# Machine-learning estimates for possibly hypothetical materials (not simulated directly)

Q: What does ML-DFT (r2SCAN) give for orthorhombic Ir6Zn2Sn in Immm, no. 71?
A: The ΔH_f is -0.03 eV/atom.

Q: What does ML-hybrid DFT (HSE06) give for V on Ga's site in Ga4CO8 in C2/m (remark: further charges may be stable)?
A: The donor level (1+/0) above E_v is 2.04 eV.

Q: What does ML-DFT (r2SCAN) give for Fe4NiGa in C2/m?
A: The ΔH_f is -0.09 eV/atom.

Task: estimate the ML-DFT-PBEsol result for trigonal Y2InCu3 in P-3m1, no. 164.
Answer: room-temperature resistivity 45.3 μΩ·cm

Task: estimate the ML-r2SCAN with hybrid band edges result for a-B0.6Hf0.4O1.7 deposited on GaN (remark: a learned potential made the glass; this method failed a lab check).
Answer: CBO (insulator minus the semiconductor) 3.12 eV

Q: What does ML-r2SCAN+rVV10 give for a film of cubic YB6 (111) on rutile RuO2 (110) (remark: this method failed a lab check)?
A: The work of separation (WoS) is 2.67 J/m².

Task: estimate the ML-r2SCAN+rVV10 result for BaO-terminated BaZrO3 (001) covered by CuPd (110) (remark: this method failed a lab check).
Answer: interfacial cleavage energy 0.99 J/m²

Q: What does an ML model of a dielectric-dependent hybrid + SOC give for the junction between YInO3 and Y0.5Bi0.5Ga0.75Lu0.25O3 on a (001) PbHf0.5Sn0.5O3 substrate (remark: this method failed a lab check)?
A: The conduction band discontinuity ΔE_c (positive if higher in the second layer) is 0.00 eV.

Q: What does ML-DFT (r2SCAN) give for the (10-12) face of hexagonal SrGaGe in P-6m2, no. 187?
A: The surface formation energy is 0.70 J/m².

Q: What does ML-r2SCAN+rVV10 with HSE06 band edges give for Ag(001) on TeO2(101) (paratellurite structure)?
A: The E_c − E_F at the interface is 1.30 eV.

Task: estimate the ML-DFT (r2SCAN) result for trigonal AlNiPtGa in P-3m1, no. 164.
Answer: predicted electronic band gap 0.00 eV

Task: estimate the ML-r2SCAN+rVV10 result for amorphous Ge16Te71Se13 (remark: a learned potential made the glass).
Answer: dens. 5.32 g/cm^3

Q: What does ML-DFT (r2SCAN) give for a Ru3Lu/a-Al2O3 gate stack, interfacial oxygen 2 nm⁻² (remark: a learned potential made the glass)?
A: The unrelaxed W_sep is 2.99 J/m².

Task: estimate the ML-DFT (r2SCAN) result for an IrMg/a-ZrO2 gate stack (remark: a learned potential made the glass; this method failed a lab check).
Answer: EWF 3.65 eV

Task: estimate the ML-DFT (r2SCAN) result for the (102) face of orthorhombic Sn5S in Pmma, no. 51.
Answer: E_vac − E_F 4.35 eV

Task: estimate the ML-DFT (r2SCAN) result for half-Heusler HfPtSn.
Answer: static ε_r 19.0

Q: What does ML-r2SCAN+rVV10 give for the (101) face of monoclinic ordered Zr0.75Ti2.25SnO8 in P21, no. 4?
A: The ionisation energy is 7.48 eV.

Task: estimate the ML-r2SCAN with HSE06 band edges result for antisite vanadium on the Ba sublattice in monoclinic BaV2O6 in C2/m, no. 12 (in the growth that favours it most) (remark: further charges may be stable).
Answer: defect formation energy E^f for a mid-gap Fermi level 1.02 eV

Q: What does ML-r2SCAN+rVV10 give for neutral V_Sb in cubic ordered GaSb0.75As0.25 in P-43m, no. 215 (Sb-rich)?
A: The defect formation energy is 3.07 eV.

Q: What does ML-hybrid DFT (HSE06) give for Rb2BaWO2(PO4)2 in C2?
A: The predicted electronic band gap is 4.90 eV.

Task: estimate the ML-r2SCAN+rVV10 result for SrF2 (111) covered by In (101) (remark: this method failed a lab check).
Answer: interfacial cleavage energy 0.31 J/m²

Q: What does ML-r2SCAN+rVV10 give for tetragonal ordered RbPb2I3.75Br1.25 in I4/mcm, no. 140?
A: The average electron effective mass is 0.42 mₑ.

Task: estimate the ML-r2SCAN+rVV10 with HSE06 band edges result for the perovskite YCrO3 (001)/tetragonal InGaAs2 (112) [zincblende (110)] interface.
Answer: valence band discontinuity ΔE_v (positive if higher in the film) -2.01 eV

Task: estimate the ML-hybrid DFT (HSE06) result for tetragonal YOBr in P4/nmm, no. 129.
Answer: electronic dielectric constant 3.88